Estimates, from a fitted model

Columns: ML-estimated band gap [eV]; ML-estimated thermal conductivity λ [W/(m K)]; ML-estimated formation enthalpy [eV/atom]; ML-estimated volume per atom [Å³ per atom]
KGaZnO₃ = 4.07, 4.1, -2.0, 14.27
Ca₀.₉Ba₀.₁WO₄ = 4.78, 3.0, -2.8, 13.40
Rb2Fe0.03Co2.97S4 = 1.14, 1.9, -0.9, 22.7
RbCe₂Ag₃Te₅ = 1.07, 0.60, -1.0, 31.5
La1.5Er3.5Co6.33Se7O4 = 0.65, 1.5, -1.7, 17.56
CdSiN₂ = 3.15, 14, -0.72, 11.79
Nd₀.₉₆La₀.₀₄OH = 3.13, 2.2, -2.4, 14.30
SmNaSe₂ = 2.85, 2.4, -1.9, 26.5
Ba₀.₁₅Ca₂.₈₅N₂ = 1.84, 2.7, -0.9, 18.74
Si₆Sn₂N₃F₁₉ = 5.60, 1.5, -2.9, 14.91
HoYO₃ = 5.82, 3.8, -3.9, 14.26
CoSi2(ON)2 = 3.51, 9, -1.8, 11.28
Pnma Ba2MgTe3 = 2.58, 1.0, -1.7, 37.1
Sc₂Te₃PbS = 0.62, 0.9, -1.2, 27.9
TbScTe3 = 0.42, 1.0, -1.5, 29.6
CuAl0.69In0.31S2 = 2.56, 2.0, -0.9, 19.35
dysprosium oxide fluoride = 6.78, 5.1, -4.2, 13.18
P21/c Ca2LuNbO6 = 3.94, 2.5, -3.4, 12.79
CuScSCl2 = 2.34, 1.8, -1.7, 20.8
Cs₂AgCl₂.₉₇Br₀.₀₃ = 4.44, 0.31, -1.8, 34.4
CaGa₂Te₄ = 1.01, 1.1, -0.8, 31.0
Cd₀.₀₈Ga₀.₉₅Te₀.₀₅As₀.₉₂ = 1.28, 9, -0.39, 23.2
Tl₂SiPbS₄ = 2.17, 0.50, -0.60, 26.0
CsBaDyS₃ = 3.49, 1.3, -2.2, 30.3